formula & space group & functional & result \\
\hline
Rh$_{15}$Ni$_{2}$Zn & P$\bar{6}$2m & ML-r2SCAN meta-GGA & compression modulus 257 GPa \\
AgC3N4H2 & Pna21 & ML-r2SCAN meta-GGA & estimated bandgap energy 2.45 eV \\